compound  symmetry  method  remark  highest phonon wavenumber at q = 0 (without LO–TO splitting) [cm⁻¹]
Be$_3$K$_2$Cs$_4$H$_{12}$  #63  ML-r2SCAN  without LO-TO splitting  1772
W$_3$Ba$_2$O$_8$  #10  ML-r2SCAN+U  without LO-TO splitting  755
AuV$_2$LiBa$_2$F$_{18}$  #5  ML-r2SCAN  without LO-TO splitting  738
Mo$_6$CdS$_8$  #148  ML-r2SCAN+rVV10  without LO-TO splitting  417
Ga$_4$TcO$_8$  #12  ML-r2SCAN+U  without LO-TO splitting  802
Ge$_3$O$_4$  #53  ML-HSE06  without LO-TO splitting  733
ScY$_2$Cs$_3$S$_6$  #12  ML-r2SCAN+rVV10  without LO-TO splitting  311
SiH$_4$LiO$_3$P  #2  ML-r2SCAN+rVV10  without LO-TO splitting  3030
AlRbSbF$_7$  #2  ML-r2SCAN  without LO-TO splitting  658
WZnCa$_2$O$_6$  #146  ML-HSE06  without LO-TO splitting  847
SnNbF$_7$  #14  ML-r2SCAN  without LO-TO splitting  674
In$_3$NiO$_6$  #54  ML-r2SCAN+U  without LO-TO splitting  669
Lu5AgS8  F-43m  ML-r2SCAN+rVV10  without LO-TO splitting  347
ZrTeSe$_4$  #10  ML-r2SCAN+rVV10  without LO-TO splitting  243
CaAl8Zn3O16  Cccm  ML-r2SCAN+rVV10  without LO-TO splitting  858
Sr3CuTa2O9  C2/m  ML-r2SCAN  without LO-TO splitting  867
RbMnS$_2$O$_8$  #2  ML-r2SCAN+U  without LO-TO splitting  1262
CaBaPBr  #160  ML-r2SCAN+rVV10  without LO-TO splitting  256
SnIn$_2$CaS$_4$  #10  ML-r2SCAN+rVV10  without LO-TO splitting  257
MgSr$_2$TeO$_6$  #14  ML-r2SCAN+U  without LO-TO splitting  769
Zn$_3$MnZr$_4$O$_{12}$  #167  ML-r2SCAN  without LO-TO splitting  710
CoMgCuO$_3$  #156  ML-r2SCAN+U  without LO-TO splitting  703
ZnCoF5  C2/c  ML-r2SCAN+U  without LO-TO splitting  621
Zn$_2$PN$_3$  #9  ML-r2SCAN  without LO-TO splitting  965
Bi2MgZrO6  P-31m  ML-HSE06  without LO-TO splitting  656
Zr$_3$CrSe$_8$  #166  ML-r2SCAN+rVV10  without LO-TO splitting  260
V$_3$MgO$_6$  #65  ML-r2SCAN  without LO-TO splitting  691
Mn$_4$Hg$_3$SrO$_{12}$  #146  ML-r2SCANh  without LO-TO splitting  693
Ca$_2$GeO$_2$Se$_2$  #12  ML-r2SCAN  without LO-TO splitting  696
Ta9NbO25  I-4  ML-r2SCAN  without LO-TO splitting  1010
NdPrO$_3$  #62  ML-r2SCANh  without LO-TO splitting  593
Ag$_2$Ga$_3$InS$_3$O$_4$  #82  ML-r2SCAN+rVV10  without LO-TO splitting  677